{"compound": "CrSi contact to AlN(101̄0)", "method": "ML-r2SCAN with HSE06 band edges", "remark": "this method failed a lab check", "electron barrier [eV]": 2.53}
{"compound": "Na2BeSe2", "space_group": "P-4m2", "system": "temperature: 300", "method": "ML-r2SCAN+rVV10", "mean lattice thermal conductivity with one isotope of each element at 300 K by the Boltzmann equation in r2SCAN [W/(m K)]": 3.4}
{"compound": "Nb-terminated Nb₂AlC(0001) covered by Sn(100)", "method": "ML-r2SCAN+rVV10", "remark": "this method failed a lab check", "work of separation [J/m²]": 3.38}
{"compound": "Mg₂TiGeO₆", "space_group": "R3", "system": "(112̄3) surface", "method": "ML-DFT-r2SCAN", "ionization energy [eV]": 7.00}
{"compound": "CsCeAg₂Se₃", "space_group": "R3̄", "method": "ML-r2SCAN+rVV10", "shear modulus [GPa]": 17.2}
{"compound": "Sr₇Bi₁₆HgO₄₈", "space_group": "P3̄1m", "method": "ML-DFT-r2SCAN", "hole mass [m_e]": 8.9}
{"compound": "AgPo", "space_group": "Pm3̄m", "method": "ML-r2SCAN+rVV10", "shear modulus [GPa]": 11.8}
{"compound": "Mo4Ga3Cu17", "space_group": "P321", "method": "ML-DFT-PBEsol", "phonon-limited resistivity at 300 K [μΩ cm]": 23.7}